Rough figures, taken from calculations and perturbed at random

β-Ga2O3, complex of a silicon atom occupying a gallium site and a V_Ga vacancy by approximate HSE06 (remark: Si_Ga–v_Ga(+2) can rearrange into a lower defect; the host may rearrange around Si_Ga–v_Ga(+2); Si_Ga–v_Ga can rearrange into a lower defect; v_Ga(+1) can rearrange into a lower defect; the host may rearrange around v_Ga(+1); v_Ga can rearrange into a lower defect) → reaction energy gain for Si_Ga(+1) + v_Ga(+1) → Si_Ga–v_Ga(+2) -0.55 eV
HfSiO4 (I41/amd), 1NN complex of a vacancy on the Si sublattice with an extra H atom between lattice sites by approximate HSE06 (remark: v_Si(-4) may not be converged; v_Si can rearrange into a lower defect) → binding energy (positive if they attract) (Fermi level at the conduction band's bottom) -1.22 eV
diamond-cubic Ge (Fd-3m), P on Ge's site next to Sn on Ge's site by approximate HSE06 → binding energy of the neutral pair -0.14 eV
β-Si3N4 (P63/m), complex of B in place of one Si atom and substitutional O on the N sublattice by approximate HSE06 → 0/-2 ionization level above the VBM 5.46 eV